Estimated by a model fitted to DFT

ML-r2SCAN+rVV10 gives VSi<sub>2</sub> (0001) with a Rh (111) overlayer (remark: this method has passed no lab check, and failed one on pairs that react) an interface separation energy of 4.84 J m⁻².
ML-r2SCAN+rVV10 gives NaCl (110) with a Sn (100) overlayer (remark: this method failed a lab check: a work of adhesion's change between two substrates) an interface separation energy of 0.3 J m⁻².
ML-r2SCAN+rVV10 gives corundum-type Ga<sub>2</sub>O<sub>3</sub> (0001) with an Ag (001) overlayer (remark: this method failed a lab check: a work of adhesion's change between two substrates) an interface separation energy of 1.06 J m⁻².
ML-r2SCAN+rVV10 predicts that the Ta<sub>4</sub>AlC<sub>3</sub> (0001)/BaO<sub>2</sub> (001) interface (remark: this method failed a lab check: work of separation) has a work of separation per unit area of 5.35 J m⁻².
ML-r2SCAN+rVV10 predicts that Fd-3m YPt2(111) on P4/mmm FePt(100) has a work of separation per unit area of 3.63 J m⁻².
ML-r2SCAN+rVV10 predicts that Mo<sub>2</sub>C (111) with a Ni (111) overlayer (remark: this method has passed no lab check, and failed one on pairs that react) has an interface separation energy of 3.59 J m⁻².
ML-r2SCAN+rVV10 gives the HfN (100)/Sr<sub>4</sub>P<sub>2</sub>O (001) interface (remark: this method failed a lab check: work of separation) a work of separation per unit area of 0.82 J m⁻².
ML-r2SCAN+rVV10 gives the SrY<sub>2</sub>O<sub>4</sub> (101)/LiBr (110) interface a work of separation per unit area of 0.56 J m⁻².